Surrogate-model predictions

monoclinic Ga2O3, Fe_i interstitial beside a Si_O substitution by ML-predicted HSE06 -> complex binding energy for total charge -1 1.47 eV
wurtzite ZnO, Na on Zn's site next to interstitial N by ML-predicted HSE06 (remark: shallow levels aren't counted) -> transition level below conduction band (+2/+1) 2.48 eV
zinc-blende ZnSe, 1NN complex of the Mo_Zn substitutional defect with Te at a site normally held by Se by surrogate HSE06 -> binding energy for all-neutral constituents 0.34 eV
beta-Si3N4 (P63/m), S_N-Na_i pair by estimated HSE06 (remark: shallow levels aren't counted) -> thermodynamic 0/-2 level above the valence band 4.97 eV
BN (F-43m), Sc on B's site next to interstitial C by estimated HSE06 (remark: shallow levels aren't counted) -> thermodynamic charge transition level (-1/-2) from the valence band 4.47 eV
zinc-blende AlAs, Si on Al's site next to Zr on Al's site by estimated HSE06 -> charge-neutral pair binding energy 0.53 eV
α-quartz SiO2, F_O-Sb_Si pair by ML-predicted HSE06 -> stabilization energy of the pair in F_O(+1) + Sb_Si(+1) → F_O–Sb_Si(+2) -0.81 eV
zinc-blende ZnTe, S on the Te site paired with a Te vacancy, q = +2 by estimated r2SCAN -> long-range migration barrier 1.47 eV